* Gd2NpN4 (space group I212121): ML-DFT-r2SCAN max. thickness-shear k² 1 %
* YSc7Ti8Sb7O45 (space group P-4): ML-r2SCAN+U and HSE06 max. thickness-shear k² 1 %
* WB2O6 (space group Pmn21): ML-DFT-r2SCAN max. thickness-shear k² 5 %
* CuScSe2 (space group P3m1): ML-DFT-r2SCAN max. thickness-shear k² 1 %
* Sr4Zn7SnHgTe13 (space group F-43m): ML-r2SCAN+rVV10 and r2SCAN max. thickness-shear k² 3 %
* MgLuOP (space group Pca21): ML-DFT-r2SCAN max. thickness-shear k² 8 %
* In2TeS2 (space group I41md): ML-r2SCAN+rVV10 and r2SCAN max. thickness-shear k² 3 %
* SnNb4O10 (space group P1): ML-DFT-r2SCAN max. thickness-shear k² 5 %